Neural-network predictions for possibly hypothetical materials (not first-principles results):

We ran ML-r2SCAN+rVV10 with HSE06 band edges on P6/mmm MgB2(0001) on Pbam Ca2SnO4(010), fit 4 (remark: this method failed a lab check) and found that its electron barrier is 0.8 eV.

When orthorhombic ordered Al₀.₂₅Ga₀.₇₅N (space group C222) is calculated with ML-r2SCANh, the formation energy is -0.9 eV per atom.

We ran ML-HSE06+SOC on the interface of In₀.₀₆₂₅Al₀.₉₃₇₅As with AlAs on a (001) GaAs substrate (remark: this method failed a lab check) and found that its hole barrier from the first layer into the second is 0.1 eV.

When monolayer h-BN on AuAl2(111) is calculated with ML-r2SCAN+rVV10, the unrelaxed work of separation is 0.3 J/m².

We ran ML-r2SCAN meta-GGA on monoclinic Ag₃Bi₄As₈ (space group C2/m) and found that its formation energy is 0.1 eV per atom.

We ran ML-r2SCAN with HSE06 band edges on a Nb₄N₅/AlN(0001) Schottky contact (remark: this method failed a lab check) and found that its electron barrier is 2.9 eV.

When a Ni₃Sn₄/β-Ga₂O₃(100) Schottky contact is calculated with ML-r2SCAN with HSE06 band edges (remark: this method failed a lab check), the electron barrier is 0.6 eV.

We ran ML-HSE06 hybrid DFT on cubic KRb₃AlSi₃H₉ (space group Fm-3m) and found that its estimated band gap is 2.5 eV.

When triclinic CoH₁₀As₄O₁₆ (space group P-1) is calculated with ML-r2SCAN+U+rVV10, the mean electron effective mass is 0.5 electron masses.

We ran ML-r2SCAN meta-GGA on Ca6IrAl2 (space group P-62m) and found that its plasma frequency is 2.5 eV.

When amorphous Al₃₂.₃Ge₄Zn₃.₆O₆₀.₁ is calculated with ML-r2SCAN+rVV10 (remark: a learned potential made the glass), the formation energy is -2.9 eV/atom.

We ran ML-r2SCAN meta-GGA on dilute-limit Au incorporation in cubic Ir (space group Fm-3m) and found that its heat of solution from its element is 1.4 eV.

We ran ML-HSE06 hybrid DFT on hexagonal Ba₅Bi₃ (space group P6₃/mcm) and found that its estimated band gap is 0.0 eV.

When a P4₂/mnm SnO₂(101)/I-42d CuGaS₂(110) stack is calculated with ML-r2SCAN+rVV10 (remark: this method failed a lab check), the work of separation is 1.0 J/m².

When La8Ge8P9N3O10 (space group P213) is calculated with ML-HSE06 hybrid DFT, the estimated band gap is 2.4 eV.

When P vacancy in Be3P2 (space group Pmma) is calculated with ML-DD-RSH-CAM (remark: further charges may be stable), the transition level above valence band (+1/0) is 1.2 eV.

When hexagonal Ba₆LaSb₂ (space group P-62m) is calculated with ML-r2SCAN+rVV10, the plasma frequency is 1.1 eV.

When an amorphous SiO₂/HfO₂ stack with an oxide layer whose cations are 50% calcium and 50% zirconium is calculated with ML-r2SCAN meta-GGA (remark: a learned potential made the glass; this method failed a lab check; the HfO2 is largely crystalline), the threshold shift is -0.49 V.

When cubic Sr₆ZrTi₂Ge₃O₁₈ (space group Fm-3m) is calculated with ML-r2SCAN meta-GGA, the formation energy is -3.0 eV per atom.

We ran ML-r2SCAN meta-GGA on cubic AgNi₄Se₈ (space group F-43m) and found that its formation energy is -0.3 eV per atom.

We ran ML-r2SCAN meta-GGA on amorphous tungsten-molybdenum-zirconium (70 at.% W, 19 at.% Mo and 11 at.% Zr) (remark: a learned potential made the glass; the modulus is about 15% above a fully relaxed glass's) and found that its Young's modulus is 184 GPa.

When OsCu2Br (space group C2/m) is calculated with ML-r2SCAN+D4, the bulk modulus is 53 GPa.

We ran ML-r2SCAN+D3 on amorphous antimony-selenium (16 at.% Sb and 84 at.% Se) (remark: a learned potential made the glass) and found that its formation energy is 0.0 eV/atom.

When Mg2SnO4 (space group C2/m) is calculated with ML-r2SCAN meta-GGA, the mean lattice thermal conductivity with one isotope of each element at 300 K by the Boltzmann equation in r2SCAN is 18 W/(m K).

We ran ML-RPBE on the (001) surface of Pd2Ir (space group Cmcm) and found that its adsorption energy of H by RPBE is -0.4 eV.

We ran ML-r2SCAN meta-GGA on the cubic Lu₃LiN(110) surface (space group Pm-3m) and found that its surface energy is 1.2 J/m².

We ran ML-r2SCAN meta-GGA on the cubic SrRuBe₂(311) surface (space group Fm-3m) and found that its work function is 2.6 eV.

We ran ML-r2SCAN meta-GGA on tetragonal Sr₂InTaO₆ (space group I4/m) (remark: without LO-TO splitting) and found that its highest zone-center phonon frequency is 826 cm⁻¹.

We ran ML-r2SCAN meta-GGA on the interface between crystalline MoLuN₂ and amorphous HfO₂ (remark: a learned potential made the glass) and found that its unrelaxed work of separation is 2.5 J/m².

We ran ML-HSE06+SOC on the interface of GaAs₀.₂₅P₀.₅Sb₀.₂₅ with Zn₀.₆₈₇₅Cd₀.₃₁₂₅S on a (001) GaAs substrate (remark: this method failed a lab check) and found that its hole barrier from the first layer into the second is 1.5 eV.

When Ti on the Al site in rhombohedral Al₂O₃ (space group R-3c) is calculated with ML-r2SCAN meta-GGA (remark: further charges may be stable), the transition level above valence band (+1/0) is 4.3 eV.

We ran ML-r2SCAN meta-GGA on the orthorhombic Na₂AlNbO₅(101) surface (space group Ima2) and found that its surface energy is 1.1 J/m².